Surrogate-model predictions

According to surrogate r2SCAN+rVV10, AgMg(110) in contact with B-ended ZrB2(0001) (aluminium diboride structure) (remark: this method has passed no lab check, and failed one on pairs that react) has a work of separation W_sep of 3.25 J/m².
At the surrogate r2SCAN+rVV10 level, Ag2MoO4(111) covered by NiSb(0001) (remark: this method failed a lab check: work of separation) shows a work of separation W_sep of 1.48 J/m².
At the surrogate r2SCAN+rVV10 level, MoSe2(0001) covered by Pa(110) (remark: this method failed a lab check: work of separation) shows a work of separation W_sep of 1.83 J/m².
At the surrogate r2SCAN+rVV10 level, Tc(10-11) covered by LaZn5(10-10) shows a work of separation W_sep of 3.56 J/m².
According to surrogate r2SCAN+rVV10, BaCu2Se2(001) covered by BaAgSb(10-12) has a work of separation W_sep of 1.35 J/m².
According to surrogate r2SCAN+rVV10, Pd4Se(100) covered by SrRuO3(010) has a work of separation W_sep of 2.41 J/m².
According to surrogate r2SCAN+rVV10, PdSe2(001) covered by MgAl2O4(100) has a work of separation W_sep of 0.56 J/m².
At the surrogate r2SCAN+rVV10 level, R-3m RbHoSe2(10-11) on Pnma Ca2SiO4(100) shows a work of separation W_sep of 0.76 J/m².
According to surrogate r2SCAN+rVV10, Ga2Te5(121) covered by Hf3AlN(001) (remark: this method failed a lab check: work of separation) has a work of separation W_sep of 2.51 J/m².
At the surrogate r2SCAN+rVV10 level, Pm-3m PrMg(100) on Pnma Co2Si(100) shows a work of separation W_sep of 3.87 J/m².
At the surrogate r2SCAN+rVV10 level, Cd(0001) covered by Pt2Si(112) shows a work of separation W_sep of 2.02 J/m².
According to surrogate r2SCAN+rVV10, Fe3C(110) covered by TaN(11-20) (P-62m) has a work of separation W_sep of 2.91 J/m².
At the surrogate r2SCAN+rVV10 level, P6/mmm YGa2(0001) on P63/m Nb3Se4(11-20) shows a work of separation W_sep of 1.78 J/m².
According to surrogate r2SCAN+rVV10, Pm-3m NdB6(111) on R-3m MgAl2Se4(0001) (remark: this method failed a lab check: work of separation) has a work of separation W_sep of 0.31 J/m².
According to surrogate r2SCAN+rVV10, R-3c NaNO3(10-11) on Pnna BiTaO4(010) has a work of separation W_sep of 0.45 J/m².
At the surrogate r2SCAN+rVV10 level, Pt(001) in contact with Nb2C(01−12) (anti-CdI2 structure) (remark: this method has passed no lab check, and failed one on pairs that react) shows a work of separation W_sep of 4.96 J/m².
At the surrogate r2SCAN+rVV10 level, Pb(111) in contact with CaWO4(001) (scheelite structure) (remark: this method failed a lab check: a work of adhesion's change between two substrates) shows a work of separation W_sep of 0.31 J/m².
At the surrogate r2SCAN+rVV10 level, PtSn2(111) covered by TiSe2(0001) shows a work of separation W_sep of 0.56 J/m².
At the surrogate r2SCAN+rVV10 level, BaI2(001) covered by RuB2(001) (remark: this method failed a lab check: work of separation) shows a work of separation W_sep of 1.03 J/m².
According to surrogate r2SCAN+rVV10, ScB2(0001) covered by Bi4Se3(0001) has a work of separation W_sep of 2.89 J/m².
At the surrogate r2SCAN+rVV10 level, P-3m1 Co2AlSi2(11-20) on Fm-3m LaSb(100) shows a work of separation W_sep of 1.86 J/m².
According to surrogate r2SCAN+rVV10, F-43m InP(111)B on R-3m Ge4As2Te7(0001) has a work of separation W_sep of 0.37 J/m².
According to surrogate r2SCAN+rVV10, TbAs(100) covered by ZrRu(111) has a work of separation W_sep of 2.74 J/m².
At the surrogate r2SCAN+rVV10 level, ZnAs2(100) covered by SrMoO4(001) shows a work of separation W_sep of 0.55 J/m².